formula, symmetry, system, method, formation enthalpy [eV]
Co5Mg5Sn2, "Pmmm, #47", "neutral cobalt-site vacancy (V_Co), Co-rich", ML-r2SCAN+rVV10, 0.34
CoNi3Al4, R-3m, "neutral Co vacancy, Co-rich", ML-r2SCAN meta-GGA, 0.67
Cs5NiO4, "P2_1/c, #14", "neutral cesium-site vacancy (V_Cs), Cs-rich", ML-r2SCAN meta-GGA, 1.91
B2CGd, "Pmma, #51", "neutral boron-site vacancy (V_B), B-rich", ML-r2SCAN meta-GGA, 1.90